Machine-learning estimates, not calculations

Within ML-r²SCAN+rVV10, the In(001)/BaMoO3(100) interface is found to have a work of separation of 1.11 J/m².

Within ML-r²SCAN+rVV10, the YSb(100)/Ni3P(110) interface is found to have a work of separation of 1.7 J/m².

P6/mmm TaB2(10-12) on F-43m InAs(110) was studied in ML-r²SCAN+rVV10 (remark: this method failed a lab check: work of separation), where its work of separation equals 1.92 J/m².

the ZrN(100)/YB4(001) interface was studied in ML-r²SCAN+rVV10, where its work of separation equals 3.03 J/m².

Within ML-r²SCAN+rVV10, the TaRu(110)/BaZnOS(001) interface (remark: this method failed a lab check: work of separation) is found to have a work of separation of 1.5 J/m².

Within ML-r²SCAN+rVV10, the Ta2Ni(101)/BaCO3(001) interface (remark: this method failed a lab check: work of separation) is found to have a work of separation of 1 J/m².

the SiC2N4(111)/RbHoSe2(10-14) interface was studied in ML-r²SCAN+rVV10, where its work of separation equals 0.78 J/m².

the Hf5Al3N(0001)/NiAl(110) interface was studied in ML-r²SCAN+rVV10, where its work of separation equals 3.35 J/m².

Within ML-r²SCAN+rVV10, the Zr2Si(101)/Ti5Al2C3(0001) interface is found to have a work of separation of 3.45 J/m².

I4/mcm CoSn2(101) on P-43n Ag3PO4(110) was studied in ML-r²SCAN+rVV10 (remark: this method failed a lab check: work of separation), where its work of separation equals 1.45 J/m².

Within ML-r²SCAN+rVV10, the Ni3Si(111)/BaNb4O6(001) interface is found to have a work of separation of 1.63 J/m².

the InS(010)/AlP(111)A interface was studied in ML-r²SCAN+rVV10, where its work of separation equals 1.51 J/m².

the Pd4Se(110)/Nb5Te4(110) interface was studied in ML-r²SCAN+rVV10, where its work of separation equals 2.28 J/m².

the Pt(111)/ZrTe2(0001) interface was studied in ML-r²SCAN+rVV10, where its work of separation equals 1.14 J/m².

Ce(001) deposited on Ti2N(110) was studied in ML-r²SCAN+rVV10 (remark: this method has passed no lab check, and failed one on pairs that react), where its work of separation equals 2.8 J/m².

Within ML-r²SCAN+rVV10, F-43m BeS(111)A on R-3m Bi2Se3(0001) is found to have a work of separation of 0.28 J/m².